Approximate values: calculated results with some random noise added.

Method: approximate r²SCAN; property: migration barrier in the (0 0 1) plane; structure: diffusion of interstitial Ta in rutile titanium dioxide (P4_2/mnm, charge state +5) (remark: r2SCAN's barrier changed by -0.34 eV from the smaller supercell to the larger, so it may not be converged in the cell's size; In r2SCAN another form that isn't compact lies up to 0.2 eV below the one that the barrier counts from); value: 1.39 eV.
Based on approximate r²SCAN, the migration barrier in the (0 0 1) plane for diffusion of interstitial Mn in 4H-silicon carbide (P6_3mc, charge state +2, unpaired electrons: 5) is estimated at 2.19 eV.
Our approximate r²SCAN estimate of the migration barrier in the (0 0 1) plane for Br migration by the interstitial mechanism in InGaAs2 (P-4m2, ordered zinc-blende, charge +1) is about 1.52 eV.
Turning to S migration by the vacancy mechanism in SrTiO3 (I4/mcm, tetragonal, on O's site, paired with a vacancy of O, charge +2), the approximate r²SCAN migration barrier for 3D percolation amounts to about 1.20 eV.
For a system consisting of vacancy-assisted diffusion of substitutional Zn on La sites in hexagonal lanthanum oxide (P-3m1, charge state -4) (remark: The guest and the vacancy have formal charges of one sign, so they may repel, and be kept together only by the definition), the approximate HSE06 migration barrier in the (0 0 1) plane is about 1.7 eV.
Entry for diffusion of interstitial Hf in 3C-silicon carbide (F-43m, charge state +4): approximate HSE06 migration barrier for 3D percolation = about 2.69 eV.
The short answer is that the approximate HSE06 migration barrier for 3D percolation for vacancy-assisted diffusion of substitutional Sn on Zn sites in zinc blende ZnTe (F-43m, charge state 0) is about 1.66 eV.
For reference, the approximate r²SCAN migration barrier for 3D percolation for La migration by the interstitial mechanism in MgO (Fm-3m, rock-salt, charge +3) (remark: In r2SCAN a form with the displaced host atom further from the guest, or the host further rearranged, lies up to 0.9 eV below the lowest compact form; The r2SCAN search in 128 sites also met a path whose top is at only about 2.7 eV) is 4.7 eV.
The approximate HSE06 number for the migration barrier for 3D percolation of Mg migration by the interstitial mechanism in GaP (F-43m, zinc-blende, charge +2) is 1.1 eV.
For a system consisting of diffusion of interstitial Sb in diamond-cubic silicon (Fd-3m, charge state +1) (remark: In r2SCAN a form with the displaced host atom further from the guest, or the host further rearranged, lies up to 0.3 eV below the lowest compact form), the approximate HSE06 migration barrier for 3D percolation is 1.35 eV.
In the case of vacancy-assisted diffusion of substitutional As on P sites in zinc blende gallium phosphide (F-43m, charge state +1), the migration barrier for 3D percolation from approximate HSE06 is 3.01 eV.
